Surrogate-model predictions

Compound; Symmetry; System; Theory; Result
4H-SiC; -; interstitial F next to interstitial Li; ML-HSE06; binding energy for F_i(+1) + Li_i(+1) → F_i–Li_i(+2) 0.34 eV
monoclinic HfO2; -; N replacing an O atom next to a Co interstitial; estimated HSE06; association energy for N_O(+2) + Co_i(+2) → N_O–Co_i(+4) -0.21 eV
wurtzite GaN; P63mc; As_N substitutional defect with the Ga-on-N substitution as its nearest neighbour; estimated HSE06; pair binding energy (As_N(0) + Ga_N(-1) → As_N–Ga_N(-1)) 0.44 eV
monoclinic ZrO2; -; one Te atom in place of a host O atom in the first coordination shell of As substituting for O; ML-estimated HSE06; binding energy (positive if they attract) (between neutral defects) 0.95 eV
bixbyite In2O3; -; nearest-neighbour pair of interstitial K and one N atom in an interstitial position; ML-estimated HSE06; energy released by the reaction K_i(+1) + N_i(-1) → K_i–N_i(0) 0.89 eV
θ-Al2O3; -; selenium substituting for oxygen next to an extra, interstitial sodium atom; estimated HSE06; binding energy for E_F pinned at the valence band's top -1 eV
wurtzite AlN; -; Mg replacing an Al atom beside substitutional As on the N sublattice; estimated HSE06; binding energy of the pair in charge state -1 -0.12 eV
quartz (SiO2); P3221; F on O's site next to Nb on Si's site; ML-predicted HSE06; pair binding energy at total charge 0 2.3 eV